{"compound": "interface of Al0.6875Ga0.3125As0.5625P0.4375 with GaP, pseudomorphic on GaP(001)", "method": "ML-HSE06 + spin-orbit coupling", "estimated bandgap of GaP [eV]": 2.22}
{"compound": "interface of ZnCdSe (Zn fraction 0.875) with Zn0.5625Mg0.4375S0.0625Se0.6875Te0.25, pseudomorphic on InP(001)", "method": "ML-HSE06 + spin-orbit coupling", "estimated bandgap of Zn0.5625Mg0.4375S0.0625Se0.6875Te0.25 [eV]": 2.34}
{"compound": "interface of InAlAs (In fraction 0.1875) with GeSn (Sn fraction 0.125), pseudomorphic on AlAs0.125Sb0.875(001)", "method": "ML-HSE06 + spin-orbit coupling", "estimated bandgap of Ge0.875Sn0.125 [eV]": 0.086}
{"compound": "GaAs/In0.75Ga0.25As on GaAs(001)", "method": "ML-HSE06 + spin-orbit coupling", "estimated bandgap of In0.75Ga0.25As [eV]": 0.491}
{"compound": "interface of Si0.375Ge0.53125Sn0.09375 with SiGe (Ge fraction 0.59375), pseudomorphic on Si0.75Ge0.25(110)", "method": "ML-HSE06 + spin-orbit coupling", "estimated bandgap of Si0.40625Ge0.59375 [eV]": 0.77}
{"compound": "Al0.8125Ga0.1875As0.8125Sb0.1875/Ge on ZnSe(001)", "method": "ML-HSE06 + spin-orbit coupling", "estimated bandgap of Ge [eV]": 0.70}
{"compound": "Si/Si0.09375Ge0.90625 on Si(110)", "method": "ML-HSE06 + spin-orbit coupling", "estimated bandgap of Si0.09375Ge0.90625 [eV]": 0.401}
{"compound": "interface of In0.25Ga0.75As0.375Sb0.625 with GaAsSb (Sb fraction 0.75), pseudomorphic on GaSb(001)", "method": "ML-HSE06 + spin-orbit coupling", "estimated bandgap of GaAs0.25Sb0.75 [eV]": 0.357}
{"compound": "interface of AlGaP (Al fraction 0.5) with GaAsP (P fraction 0.0625), pseudomorphic on Al0.8125Ga0.1875P(001)", "method": "ML-HSE06 + spin-orbit coupling", "estimated bandgap of GaAs0.9375P0.0625 [eV]": 1.48}
{"compound": "interface of Hg0.4375Zn0.5625S0.5Se0.5 with In0.1875Al0.5Ga0.3125P, pseudomorphic on GaAs(001)", "method": "ML-HSE06 + spin-orbit coupling", "estimated bandgap of In0.1875Al0.5Ga0.3125P [eV]": 2.00}
{"compound": "interface of SiGe (Ge fraction 0.71875) with GaAs, pseudomorphic on InP(001)", "method": "ML-HSE06 + spin-orbit coupling", "estimated bandgap of GaAs [eV]": 0.69}
{"compound": "interface of ZnO with AlGaN (Al fraction 0.1875), pseudomorphic on GaN(0001)", "method": "ML-HSE06 + spin-orbit coupling", "estimated bandgap of Al0.1875Ga0.8125N [eV]": 3.36}
{"compound": "interface of In0.4375Al0.5625As0.5625P0.4375 with InP, pseudomorphic on In0.5Al0.5As(001)", "method": "ML-HSE06 + spin-orbit coupling", "estimated bandgap of InP [eV]": 1.37}
{"compound": "interface of GaAs with Al0.75Ga0.25As0.625P0.375, pseudomorphic on In0.4375Ga0.5625P(001)", "method": "ML-HSE06 + spin-orbit coupling", "estimated bandgap of Al0.75Ga0.25As0.625P0.375 [eV]": 1.94}
{"compound": "interface of InGaAs (In fraction 0.3125) with InP, pseudomorphic on MgS0.4375Se0.5625(001)", "method": "ML-HSE06 + spin-orbit coupling", "estimated bandgap of InP [eV]": 1.41}
{"compound": "interface of In0.3125Ga0.6875As0.9375Sb0.0625 with MgSe, pseudomorphic on In0.625Ga0.375P(001)", "method": "ML-HSE06 + spin-orbit coupling", "estimated bandgap of MgSe [eV]": 3.32}
{"compound": "interface of AlGaN (Al fraction 0.6875) with AlP, pseudomorphic on Al0.0625Ga0.9375N(0001)", "method": "ML-HSE06 + spin-orbit coupling", "estimated bandgap of AlP [eV]": 2.42}
{"compound": "In0.375Al0.625As0.1875Sb0.8125/In0.6875Ga0.3125Sb on In0.5625Al0.0625Ga0.375As(001)", "method": "ML-HSE06 + spin-orbit coupling", "estimated bandgap of In0.6875Ga0.3125Sb [eV]": 0.158}
{"compound": "interface of InAsP (P fraction 0.4375) with In0.625Al0.0625Ga0.3125As, pseudomorphic on Al0.625Ga0.375As(001)", "method": "ML-HSE06 + spin-orbit coupling", "estimated bandgap of In0.625Al0.0625Ga0.3125As [eV]": 0.68}
{"compound": "interface of InAsP (P fraction 0.1875) with InAsP (P fraction 0.0625), pseudomorphic on GaSb(001)", "method": "ML-HSE06 + spin-orbit coupling", "estimated bandgap of InAs0.9375P0.0625 [eV]": 0.299}
{"compound": "Si0.46875Ge0.53125/Si0.75Ge0.25 on GaAs(110)", "method": "ML-HSE06 + spin-orbit coupling", "estimated bandgap of Si0.75Ge0.25 [eV]": 0.89}
{"compound": "interface of Zn0.625Cd0.375S0.375Te0.625 with InAlAs (In fraction 0.5), pseudomorphic on GaP(001)", "method": "ML-HSE06 + spin-orbit coupling", "estimated bandgap of In0.5Al0.5As [eV]": 1.19}
{"compound": "interface of InGaSb (In fraction 0.25) with In0.25Al0.75As0.3125Sb0.6875, pseudomorphic on GaSb(001)", "method": "ML-HSE06 + spin-orbit coupling", "estimated bandgap of In0.25Al0.75As0.3125Sb0.6875 [eV]": 1.41}
{"compound": "interface of In0.6875Ga0.3125As0.375P0.625 with Hg0.4375Zn0.25Mg0.3125S0.3125Se0.6875, pseudomorphic on InP(001)", "method": "ML-HSE06 + spin-orbit coupling", "estimated bandgap of Hg0.4375Zn0.25Mg0.3125S0.3125Se0.6875 [eV]": 1.40}